Rough figures, taken from calculations and perturbed at random

The H_i-H_i complex in monoclinic ZrO2 was studied in approximate HSE06, where its transition level for +2/0 relative to the VBM equals 3.83 eV.
Within approximate HSE06, the S_P-Si_In complex in zinc-blende InP is found to have a +2/+1 level, VBM-referenced of 1.28 eV.
As on N's site next to Mg on Ga's site in hexagonal GaN was studied in approximate HSE06 (remark: As_N–Mg_Ga(+3) has rearranged away from the named sites; As_N–Mg_Ga can rearrange into a lower defect), where its position of the +3/0 level above the VBM equals 0.5 eV.
The 1NN complex of one La atom in place of a host Hf atom with a single Zr atom replacing Hf in m-HfO2 was studied in approximate HSE06, where its 0/-1 ionization level above the VBM equals 0.35 eV.
Within approximate HSE06, an O vacancy next to a missing Si atom in α-quartz SiO2 (remark: v_O–v_Si(-2) may not be converged; v_O–v_Si(-4) may not be converged) is found to have a ε(-2/-4) referenced to the valence band edge of 7.6 eV.
Within approximate HSE06, Al substituting for Sn next to a Nb_Sn substitution in rutile SnO2 (P42/mnm) is found to have a transition level above valence band (+1/0) of 0.49 eV.
O occupying one N site immediately neighbouring one O atom in place of a host N atom in h-BN (P63/mmc) was studied in approximate HSE06, where its 0/-1 charge-state transition energy above the VBM equals 4.78 eV.
Within approximate HSE06, an extra, interstitial C atom in cubic diamond (C) is found to have a transition level above valence band (0/-1) of 4.54 eV.
Within approximate HSE06, O occupying one C site in the first coordination shell of the C vacancy in 4H-SiC (P63mc) is found to have a transition level for +1/0 relative to the VBM of 1.56 eV.
Within approximate HSE06, N on O's site next to W on Hf's site in HfZrO4 (Pc) (an ordered alloy) (remark: the host may rearrange around N_O–W_Hf(+7); N_O–W_Hf(+7) may not be converged; N_O–W_Hf(+5) may not be converged; a level of N_O–W_Hf may be missing) is found to have a location of ε(+7/+5) above the valence band edge of 0.77 eV.
N occupying one Te site as a nearest neighbour of the V_Zn defect in zinc-blende ZnTe was studied in approximate HSE06 (remark: N_Te–v_Zn can rearrange into a lower defect), where its transition level above valence band (-2/-3) equals 1.12 eV.
The Si monovacancy paired with substitutional P on the Si site at nearest-neighbour distance in beta-Si3N4 was studied in approximate HSE06 (remark: the host may rearrange around P_Si–v_Si(0); the host may rearrange around P_Si–v_Si(-1); P_Si–v_Si can rearrange into a lower defect), where its E(0/-1) − E_VBM equals 0.92 eV.